{"compound": "Ti5As3S2", "space_group": "C2/m", "method": "ML-PBEsol", "room-temperature resistivity [uOhm cm]": 69}
{"compound": "Sc5Si3S", "space_group": "P63/mcm", "method": "ML-r2SCAN", "room-temperature resistivity [uOhm cm]": 105}
{"compound": "Ti4SrN2", "space_group": "Cmcm", "method": "ML-r2SCAN", "room-temperature resistivity [uOhm cm]": 47}
{"compound": "Zr2Sc2Be3Co6Si10", "space_group": "P-3m1", "method": "ML-r2SCAN", "room-temperature resistivity [uOhm cm]": 26.0}
{"compound": "Ni2CoS6", "space_group": "C2/m", "method": "ML-r2SCAN", "room-temperature resistivity [uOhm cm]": 53}
{"compound": "Ti7Te31As8", "space_group": "P21", "method": "ML-PBEsol", "room-temperature resistivity [uOhm cm]": 153}
{"compound": "WB", "space_group": "I41/amd", "method": "ML-r2SCAN", "room-temperature resistivity [uOhm cm]": 15.0}
{"compound": "Sc5In4Bi4Au5", "space_group": "C2/m", "method": "ML-r2SCAN", "room-temperature resistivity [uOhm cm]": 64}